ML-HSE06 gives a silicon dopant on a gallium site in AlGaO3 in R32 (remark: further charges may be stable) a transition level above valence band (+1/0) of 6.0 eV.
ML-r2SCAN with HSE06 band edges gives an oxygen interstitial in ZnGeO3 (zinc metagermanate) in Pbca (remark: further charges may be stable) a transition level above valence band (+1/0) of 1.3 eV.
ML-HSE06 predicts that Al on Zn's site in ZnWO4 in P2/c (remark: further charges may be stable) has a transition level above valence band (+1/0) of 4.0 eV.
ML-HSE06 gives antisite sulfur on the copper sublattice in orthorhombic MnCu2GeS4 (remark: further charges may be stable) a transition level above valence band (+1/0) of 0.5 eV.
ML-r2SCAN+rVV10 with HSE06 band edges gives antisite tellurium on the indium sublattice in InRbTe in Pnma (remark: further charges may be stable) a transition level above valence band (+1/0) of 0.4 eV.
ML-DD-RSH-CAM predicts that Ga on Ge's site in Ge4Se3S in P-1 (remark: further charges may be stable) has a transition level above valence band (+1/0) of 0.4 eV.
ML-DD-RSH-CAM gives antisite phosphorus on the chlorine sublattice in Ca3PCl3 perovskite (remark: further charges may be stable) a transition level above valence band (+1/0) of 1.0 eV.
ML-HSE06 predicts that O on P's site in Sr2Zn2P3 in C2/m (remark: further charges may be stable) has a transition level above valence band (+1/0) of 0.5 eV.
ML-r2SCAN with HSE06 band edges predicts that a vacant beryllium site in BeLu2O4 in C2/m (remark: further charges may be stable) has a transition level above valence band (+1/0) of 1.0 eV.
ML-HSE06 gives antisite sulfur on the beryllium sublattice in BeS (beryllium sulfide) in R3m (remark: further charges may be stable) a transition level above valence band (+1/0) of 1.1 eV.
ML-HSE06 predicts that copper in an interstitial position in Cd4TeSe3 in P-43m (remark: further charges may be stable) has a transition level above valence band (+1/0) of 1.4 eV.
ML-HSE06 predicts that hydrogen in an interstitial position in Bi2Sr2O7 in Imma (remark: further charges may be stable) has a transition level above valence band (+1/0) of 1.7 eV.
ML-HSE06 gives a cobalt dopant on a cadmium site in Cd2Na14O9 in P-3 (remark: further charges may be stable) a transition level above valence band (+1/0) of 1.7 eV.
ML-r2SCAN with HSE06 band edges predicts that interstitial H in PdSeO4 in C2/c (remark: further charges may be stable) has a transition level above valence band (+1/0) of 1.0 eV.
ML-r2SCAN+rVV10 with HSE06 band edges predicts that Ba on Cs's site in CsCaPS4 in P21/m (remark: further charges may be stable) has a transition level above valence band (+1/0) of 3.0 eV.
ML-HSE06 gives an oxygen interstitial in K3PO3S in P2_1/m (remark: further charges may be stable) a transition level above valence band (+1/0) of 0.7 eV.